Rough figures, taken from calculations and perturbed at random

approximate HSE06 hybrid DFT gives the (Zn$_{Ga}$ + Vac$_{N}$) complex in gallium(III) nitride a binding energy (positive if they attract) (Fermi level at the conduction band's bottom) of 1.2 eV.
approximate HSE06 hybrid DFT gives the (Vac$_{O}$ + Vac$_{Zr}$) complex in monoclinic zirconium oxide (space group P2$_1$/c) (remark: the host may rearrange around v_O–v_Zr(0); the host may rearrange around v_Zr(-2); v_Zr can rearrange into a lower defect) a binding energy (positive if they attract) (v_O(+2) + v_Zr(-2) → v_O–v_Zr(0)) of 2.21 eV.
approximate HSE06 hybrid DFT predicts that the (Lu$_{Hf}$ + Ti$_{Hf}$) complex in monoclinic hafnium dioxide has a binding energy (positive if they attract) (Lu_Hf(+1) + Ti_Hf(+1) → Lu_Hf–Ti_Hf(+2)) of 0.16 eV.
approximate HSE06 hybrid DFT predicts that C on O's site next to interstitial Cu in alpha-quartz SiO2 (space group P3221) (remark: C_O–Cu_i(+3) may not be converged; the host may rearrange around C_O–Cu_i(+3)) has a binding energy (positive if they attract) (Fermi level at the valence band's top) of -3.35 eV.